Machine-learning estimates, not calculations

Cu on Hf's site next to La on Hf's site in HfO2 (Pca21) was studied in ML-estimated HSE06, where its binding energy (positive if they attract) (Cu_Hf(0) + La_Hf(0) → Cu_Hf–La_Hf(0)) equals 1.35 eV.